## W3ReSe6S2 in P3m1, #156
ML-r2SCAN+rVV10 results
largest gap in the phonon spectrum: 17 1/cm

## CaRuO3 in C2/m
ML-DFT-r2SCAN results
largest gap in the phonon spectrum: 10 1/cm

## ZnTeF6 in R-3, #148
ML-r2SCAN+U results
largest gap in the phonon spectrum: 27 1/cm

## Ca3Y6Mg3In4Ni3 in P1
ML-DFT-r2SCAN results
largest gap in the phonon spectrum: 10 1/cm

## Zr2FeP2 in C2/m, #12
ML-DFT-r2SCAN results
largest gap in the phonon spectrum: 32 1/cm

## Hf2ZrSe6 in C2/m, #12
ML-r2SCAN+rVV10 results
largest gap in the phonon spectrum: 0 1/cm

## AgInHfS4 in Imma, #74
ML-DFT-r2SCAN results
largest gap in the phonon spectrum: 3 1/cm

## Al2CS in P-4m2
ML-DFT-r2SCAN results
largest gap in the phonon spectrum: 81 1/cm

## Zn2SiO4 in Fddd, #70
ML-r2SCAN+rVV10 results
largest gap in the phonon spectrum: 215 1/cm

## RbLa2VO6 in C2/m, #12
ML-DFT-r2SCAN results
largest gap in the phonon spectrum: 174 1/cm

## CdZn(PO4)(OH) in Pnma, #62
ML-r2SCAN+U results
largest gap in the phonon spectrum: 2463 1/cm

## MnPbO4 in P2/m, #10
ML-r2SCAN+rVV10 results
largest gap in the phonon spectrum: 11 1/cm